Machine-learning estimates, not calculations

ML-r²SCAN+rVV10 gives the Ta2AlC(0001) [P6_3/mmc]/CdS(0001)B [P6_3mc] interface (remark: this method failed a lab check: work of separation) an ideal work of separation of 3.61 J/m^2.

ML-r²SCAN+rVV10 predicts that the Nb5Ge3(101) [I4/mcm]/MoO2(10-1) [P2_1/c] interface has an ideal work of separation of 2.96 J/m^2.

ML-r²SCAN+rVV10 predicts that the Zr(0001)/LaOCl(001) (matlockite type) interface (remark: this method failed a lab check: a work of adhesion's change between two substrates) has an ideal work of separation of 0.9 J/m^2.

ML-r²SCAN+rVV10 gives the LaSn3(100) [Pm-3m]/Cr3C2(001) [Pnma] interface an ideal work of separation of 2.76 J/m^2.

ML-r²SCAN+rVV10 gives the Cu6Sn5(001) [C2/c]/Au(110) [Fm-3m] interface an ideal work of separation of 2.32 J/m^2.

ML-r²SCAN+rVV10 gives the SrCl2(111) [Fm-3m]/As2Se3(010) [P2_1/c] interface an ideal work of separation of 0.23 J/m^2.

ML-r²SCAN+rVV10 predicts that the ScAl3(100) [Pm-3m]/SmSI(0001) [R-3m] interface (remark: this method failed a lab check: work of separation) has an ideal work of separation of 0.41 J/m^2.

ML-r²SCAN+rVV10 predicts that the Mo3B2(110) [P4/mbm]/SrCuAs(10-10) [P6_3/mmc] interface (remark: this method failed a lab check: work of separation) has an ideal work of separation of 2.32 J/m^2.

ML-r²SCAN+rVV10 gives the Rh(100) [Fm-3m]/LaN(100) [Fm-3m] interface (remark: this method failed a lab check: work of separation) an ideal work of separation of 2.79 J/m^2.

ML-r²SCAN+rVV10 predicts that the ScPd3(110) [Pm-3m]/TaN(10-10) [P-6m2] interface has an ideal work of separation of 2.48 J/m^2.

ML-r²SCAN+rVV10 gives the MoTe2(001) [P2_1/m]/ZnSiO3(110) [C2/c] interface (remark: this method failed a lab check: work of separation) an ideal work of separation of 0.35 J/m^2.

ML-r²SCAN+rVV10 gives the Nb2GaC(0001) [P6_3/mmc]/Co(100) [Fm-3m] interface an ideal work of separation of 4.74 J/m^2.

ML-r²SCAN+rVV10 predicts that Pm-3m YMg(100) on Fm-3m LuN(100) (remark: this method failed a lab check: work of separation) has an ideal work of separation of 1.44 J/m^2.

ML-r²SCAN+rVV10 predicts that the FeNi3(111) [Pm-3m]/Si(111) [Fd-3m] interface (remark: this method failed a lab check: work of separation) has an ideal work of separation of 3.52 J/m^2.

ML-r²SCAN+rVV10 predicts that the SiO2(100) [I-42d]/GaAsO4(01-12) [P3_121] interface has an ideal work of separation of 2.24 J/m^2.

ML-r²SCAN+rVV10 predicts that the BeO(10-10) [P6_3mc]/SnS(100) [Pnma] interface has an ideal work of separation of 0.5 J/m^2.